Within ML-r2SCAN on a learned potential's paths, O vacancy hopping in tetragonal Ba₃SrSn₄O₁₂ [I4mm] (ion charge: -2, path: the easiest) is found to have a migration barrier of 0.79 eV.
Within ML-r2SCAN+rVV10, triclinic TaSbCl₁₀ [P-1] is found to have an effective mass of electrons of 2.21 m_e.
cubic TaAl₂Fe₉W₂ [Im-3m] was studied in ML-r2SCAN meta-GGA, where its plasma frequency ωp equals 2.85 eV.
Within ML-r2SCAN on a learned potential's paths, O vacancy hopping in monoclinic Ga₁₂O₁₇S [Cm] (ion charge: 1, path: the easiest) is found to have a migration barrier of 1.34 eV.